Sr2MgSbAs [No. 36] | ML-r²SCAN+rVV10 and r²SCAN | hole polaron binding energy: 24 meV
Tm3Sc2S7 [No. 8] | ML-r²SCAN | density of states at the Fermi level: 0.12 per eV per atom
MgZrPd2Sb2 [No. 122] | ML-r²SCAN | largest longitudinal piezoelectric charge coefficient: 2 pC/N
Rb2BeSnTe4 [No. 121] | ML-r²SCAN+rVV10 | energy of formation including the spin-orbit interaction: -0.7 eV per atom